## Zn4O3S [I-42m, tetragonal], temperature: 300
ML-r2SCAN+rVV10 results
lattice contribution to the thermal conductivity at 300 K (directional average, single isotope per element, r2SCAN + BTE): 25.8 W m-1 K-1

## orthorhombic BaTiO3(100)/LaSe(100) stack
ML-r2SCAN+rVV10 results
remark: this method failed a lab check
work per unit area to separate the interface into two free surfaces: 1.83 J/m²